Estimates only: a machine-learned model predicted what each named method would give, and no value below is a calculation or measurement. Some random noise has been added.

For the binding energy of the complex (isolated defects minus complex) for neutral pair from neutral constituents of a vacancy of In next to Ba on Ga's site in InGaZnO4 (P2/m, an ordered alloy), surrogate HSE06 yields 1.1 eV.
The surrogate HSE06 number for the interstitial binding energy (relative to the existing neutral cluster and a distant neutral interstitial, positive if bound) of one copper atom in an interstitial position trapped by the Be4V cluster in elemental silicon is 1.7 eV.
For the dopant segregation energy (positive if the dopant prefers the semiconductor interior to every interface site) for aluminum on a host lattice site at the Ge(001) face beneath a layer of Ru (remark: an idealized interface), the surrogate r2SCAN value is -1.4 eV.
Density functional theory with surrogate r2SCAN puts the interfacial work of separation (both surfaces relaxed, impurity retained by the one that binds it more strongly) for the Bi(0001)/Ta-terminated TaB$_{2}$(0001) (aluminium diboride structure) interface with 1.4e15 carbon atoms per square centimetre (remark: not checked against measurements) at 0.3 J m⁻².
Note that the surrogate HSE06 complex binding energy (neutral defects, energy cost of separating the pair) for Mn incorporated on the Ge sublattice complexed with N in an interstitial position in zinc-blende SiGe (F-43m, alloy in an ordered configuration) is 2.24 eV.
This section concerns interstitial scandium held at a single Mg2V defect in diamond cubic Si, whose trap binding energy (last interstitial only, all species neutral, positive if trapped) in surrogate HSE06 is 2.7 eV.
In the case of an added nitrogen atom on top of the layer directly beside an adsorbed scandium atom in 1L WS$_{2}$, the defect binding energy (pair and separate parts all uncharged, positive means bound) from surrogate HSE06 is 4.8 eV.
If you need the pair stabilization energy (energy saved by combining two neutral defects into a neutral complex) for the V_Mo defect in the first coordination shell of the niobium adatom in 1L MoTe$_{2}$, surrogate HSE06 gives 4.6 eV.
